Calculated results with some random noise added

| Formula | Symmetry | Case | Theory | Result |
|---|---|---|---|---|
| monoclinic HfO₂ | P2₁/c, No. 14 | Hf-site Ca adjacent to the Cu interstitial | approximate hybrid DFT (HSE06) | (+/2+) charge transition level above the VBM -0.05 eV |
| Si-I | - | substitutional Sn dopant adjacent to the H interstitial | approximate hybrid DFT (HSE06) | association energy for neutral defects (isolated defects minus complex) -0.05 eV |
| rhombohedral LaAlO₃ | R-3c, No. 167 | O-site N adjacent to the H interstitial | approximate hybrid DFT (HSE06) | association energy for N_O⁴⁺ + Hᵢ⁺ ⇌ (N_O–Hᵢ)⁵⁺ (isolated defects minus complex) -0.91 eV |
| cubic CaF₂ | - | Ca-site La adjacent to Ca-site La | approximate hybrid DFT (HSE06) | association energy for neutral defects (isolated defects minus complex) 1.09 eV |